Values estimated by a neural network for materials that may not exist (not simulated directly).

According to ML-r2SCAN and r2SCAN+rVV10, AgAl5S8 (space group P-42m, no. 111) has a static dielectric constant ε0 of 7. At the ML-r2SCAN+U+rVV10 and HSE06 level, RbVBr3 (space group P63/mmc) shows a static dielectric constant ε0 of 7. According to ML-r2SCAN+U and HSE06, Li2MnO2 (space group P-3m1) has a static dielectric constant ε0 of 13. At the ML-r2SCANh level, CaSn(NdO3)2 (space group R-3) shows a static dielectric constant ε0 of 24. At the ML-r2SCAN meta-GGA level, PdB2O4 (space group I-42d) shows a static dielectric constant ε0 of 6.5. At the ML-r2SCAN and HSE06 level, SrCuP2O7 (space group P21/c, no. 14) shows a static dielectric constant ε0 of 7. At the ML-r2SCAN meta-GGA level, zirconium nitride fluoride (ZrNF) (space group P21/c, no. 14) shows a static dielectric constant ε0 of 21. At the ML-r2SCAN+U and HSE06 level, CrSnRuO6 (space group P42nm, no. 102) shows a static dielectric constant ε0 of 19.